Estimates, from a fitted model

For each compound: ML-estimated formation enthalpy [eV/atom]; ML-estimated bulk modulus [GPa]
As0.1Ga0.9 -0.09 58
LaB2N3 -1.46 144
LuGa5 -0.35 75
PdCs2I4 -1.14 8.9
C2/m SnCl3 -1.13 14.1
CeP5 -0.68 50
WRu8Lu -0.03 261
ErH3 -0.62 90